# Neural-network predictions

Q: What does ML-r²SCAN+rVV10 give for amorphous Ge0.37As0.23Se0.4 (remark: a learned potential made the glass)?
A: The elastic modulus (E) is 29.5 GPa.